## SrRuGe3 in P6_3/mmc, No. 194
ML-DFT-r2SCAN results
ωp: 2.78 eV

## CaY3C6 in R-3m, No. 166
ML-DFT-r2SCAN results
ωp: 3.19 eV

## La2AgB10 in Pbam, No. 55
ML-DFT-r2SCAN results
ωp: 3.23 eV

## BaAgGe2 in Cmcm, No. 63
ML-DFT-r2SCAN results
ωp: 3.93 eV

## LaNi4Pd in P-6m2
ML-DFT-r2SCAN results
plasma energy ħω_p (r2SCAN): 3.57 eV

## HoNbC2 in R-3m
ML-r2SCAN, from the Fermi surface results
average plasma frequency: 3.33 eV

## VAg3Au12 in P4/mmm, No. 123
ML-DFT-r2SCAN results
ωp: 4.78 eV

## Pd5Sb2 in Pbam, No. 55
ML-DFT-r2SCAN results
ωp: 3.64 eV

## ScMgZnAl in F-43m, No. 216
ML-DFT-r2SCAN results
ωp: 4.65 eV

## InCrTe2 in P-3m1, No. 164
ML-r2SCAN+rVV10 results
ωp: 2.12 eV

## Ba2Y5Lu5N6 in C2, No. 5
ML-DFT-r2SCAN results
ωp: 1.88 eV

## Be2Nb3Zn30Ni18Ge6 in P-62m, No. 189
ML-r2SCAN+rVV10 results
ωp: 2.85 eV

## ThZrMn4Cu2Si2Au2 in P-3m1, No. 164
ML-DFT-r2SCAN results
ωp: 2.22 eV

## La2TcN3 in Immm
ML-DFT-r2SCAN results
ωp: 2.81 eV

## Ba2VIn6 in P-3m1, No. 164
ML-DFT-r2SCAN results
ωp: 2.49 eV

## MgGe5N2 in Immm, No. 71
ML-DFT-r2SCAN results
ωp: 2.63 eV

## Ta3W4C3 in P-3m1, No. 164
ML-DFT-r2SCAN results
ωp: 4.52 eV

## Y3Rh4Zn in R-3m, No. 166
ML-DFT-r2SCAN results
ωp: 4.35 eV

## ZrIrAl2 in I-4m2, No. 119
ML-DFT-r2SCAN results
ωp: 3.69 eV

## Hf4InS8 in F-43m, No. 216
ML-DFT-r2SCAN results
ωp: 2.09 eV

## Zr4RuN2 in Cmcm, No. 63
ML-DFT-r2SCAN results
ωp: 3.16 eV

## Zr5Ti2Te2 in Cmce, No. 64
ML-DFT-r2SCAN results
ωp: 1.51 eV

## ordered TaIn0.5Ga0.5 in R3m, No. 160
ML-DFT-r2SCAN results
ωp: 3.63 eV

## Pd2Pt3Nb2 in Cm, No. 8
ML-DFT-r2SCAN results
ωp: 3.49 eV

## CaTe2As2 in R-3m
ML-r2SCAN+rVV10 results
ωp: 2.17 eV

## K2Ge6TePt6 in P4/m
ML-r2SCAN+rVV10 results
ωp: 2.97 eV

## Sr3AgAl3Y2 in P3, No. 143
ML-DFT-r2SCAN results
ωp: 1.81 eV

## Pd6AgSi in P4/mmm
ML-DFT-r2SCAN results
ωp: 4.98 eV

## Ba4Ta3Bi10Ir3Pd in P-42m, No. 111
ML-DFT-r2SCAN results
ωp: 2.78 eV

## Ba6ScZn4In24 in I4/mmm, No. 139
ML-DFT-r2SCAN results
ωp: 3.43 eV

## Fe2Ir2In in P4/mbm, No. 127
ML-DFT-r2SCAN results
ωp: 3.83 eV

## Sr6Fe4Co2Ge3C3 in Pmc21
ML-DFT-r2SCAN results
ωp: 1.13 eV